# Output of a DFT surrogate (not calculations)

HfH2 on Si(001), with segregated F by ML-r2SCAN with HSE06 band edges (remark: this method failed a lab check) => n-type Schottky barrier height 0.27 eV